Estimated by a model fitted to DFT

wurtzite GaN (P63mc), Ag on Ga's site next to S on N's site
functional: surrogate DFT-HSE06
remark: shallow levels aren't counted
E(0/+) - E_VBM: 0.43 eV

4H-CSi, pair made of vanadium replacing silicon and gallium replacing carbon
functional: estimated DFT-HSE06
complex binding energy (Fermi level in the middle of the gap, energy released on pairing): 1.1 eV

2H-S₂W (P6₃/mmc), pair made of a sodium interstitial defect and rhenium replacing tungsten
functional: ML-estimated DFT-HSE06
complex binding energy (neutral defects, energy released on pairing): 0.48 eV

rutile O₂Sn (P4₂/mnm), pair made of copper replacing tin and arsenic replacing tin
functional: ML-DFT-HSE06
remark: shallow levels aren't counted
E(2-/-) - E_VBM: 1.92 eV

beta-Si3N4 (P63/m), Sn on Si's site next to interstitial C
functional: ML-DFT-HSE06
remark: shallow levels aren't counted
E(2-/-) - E_VBM: 3.78 eV

garnet Al₅O₁₂Y₃, gallium diffusing interstitially, triply positive
functional: surrogate DFT-r2SCAN
migration barrier: 0.89 eV

zinc-blende GaAs (F-43m), Cu on Ga's site next to P on As's site
functional: ML-DFT-HSE06
remark: shallow levels aren't counted
E(2-/-) - E_VBM: 0.58 eV

OZn, pair made of a carbon interstitial defect and chlorine replacing oxygen
functional: ML-estimated DFT-HSE06
remark: shallow levels aren't counted
E(2+/3+) - E_VBM: 0.56 eV

zinc-blende InP (F-43m), Ga on P's site next to Nb on In's site
functional: estimated DFT-HSE06
remark: shallow levels aren't counted
E_CBM - E(+/2+): 1.12 eV

bixbyite O₃Sc₂, copper diffusing interstitially, singly positive
functional: surrogate DFT-r2SCAN
migration barrier: 0.78 eV

HfO₂ (Pca2₁), pair made of tungsten replacing hafnium and phosphorus replacing hafnium
functional: ML-estimated DFT-HSE06
complex binding energy (Fermi level at the conduction band minimum, energy released on pairing): -1.09 eV

α-Al₂O₃ (R-3c), pair made of a native oxygen interstitial and a nickel interstitial defect
functional: ML-estimated DFT-HSE06
complex binding energy (Fermi level in the middle of the gap, energy released on pairing): 1.38 eV